Estimates, from a fitted model

# ML-estimated elastic constant C13 [GPa]; ML-estimated Debye temperature Θ_D [K]; ML-estimated point of fusion [K]; ML-estimated volume per atom [Å³ per atom]
Nb0.1Ta0.9: 167, 250, 3089, 18.00
Ba4PdO6: 54, 300, 1806, 17.26
Mg0.96Mn0.04O2H2: 8.9, 570, 995, 8.18
Sr(HO)2: 10.4, 340, 1016, 11.96
Mn0.4Ba17Ho16Zn8Pt3.6O57: 77, 350, 1895, 14.59
B2F: 13.0, 590, 897, 9.99
Sm5Ga1.5Al1.5: 37.4, 230, 1215, 27.2
Tb0.99Sm0.01: 23.3, 170, 1577, 32.2
Gd1.87Sr0.13CuO4 (I4/mmm): 77, 400, 1956, 12.72
YRe3O12: 25.7, 250, 1017, 16.34
CaCd0.5Hg1.5: 33.9, 180, 992, 24.7
Cl0.95Br0.05GdO: 53, 310, 1876, 17.46
Ce0.6La0.4: 11.6, 130, 948, 35.4
SrMg(CO3)2: 55, 490, 1340, 11.31
Sr0.85Cd0.15Cl2: 22.8, 230, 1037, 27.2